Estimated by a model fitted to DFT

Task: estimate the ML-estimated r²SCAN+rVV10 result for bcc W(100) on top of orthorhombic CaBr<sub>2</sub>(110) (remark: this method failed a lab check: work of separation).
Answer: work of separation 0.75 J/m2

Q: What does ML-estimated r²SCAN+rVV10 give for hexagonal Zr<sub>5</sub>Al<sub>3</sub>C(10-10) on top of hcp Os(10-10)?
A: The work of separation is 4.84 J/m2.

Task: estimate the ML-estimated r²SCAN+rVV10 result for tetragonal Ti<sub>2</sub>N(111) on top of rhombohedral Y<sub>2</sub>C(0001).
Answer: work of separation 2.47 J/m2

Task: estimate the ML-estimated r²SCAN+rVV10 result for P6222 NbGe2(0001) on P63/mmc WS2(0001) (remark: this method failed a lab check: work of separation).
Answer: work of separation 0.67 J/m2